Surrogate-model predictions

Sr3SiO(010)/NaI(100) junction
functional: ML-estimated r²SCAN+rVV10
work of separation: 0.47 J/m^2

hexagonal La(0001)/LaNbO4(110) junction
functional: ML-estimated r²SCAN+rVV10
remark: this method failed a lab check: work of separation
work of separation: 1.23 J/m^2

Gd2BiO2(001)/TiB(001) junction
functional: ML-estimated r²SCAN+rVV10
work of separation: 2.9 J/m^2

Pt2Ge3(100)/AuSn4(001) junction
functional: ML-estimated r²SCAN+rVV10
work of separation: 2 J/m^2

Pm-3m CoAl(110) on Pmn21 Cu2ZnSiS4(010)
functional: ML-estimated r²SCAN+rVV10
remark: this method failed a lab check: work of separation
work of separation: 1.2 J/m^2

Cm ScAl3N4(010) [wurtzite (11-20)] on 4H SiC(11-20)
functional: ML-estimated r²SCAN+rVV10
work of separation: 4.31 J/m^2

bcc W(111)/Ta(100) junction
functional: ML-estimated r²SCAN+rVV10
work of separation: 5.38 J/m^2

BP(110)/TlAgTe(001) junction
functional: ML-estimated r²SCAN+rVV10
work of separation: 0.84 J/m^2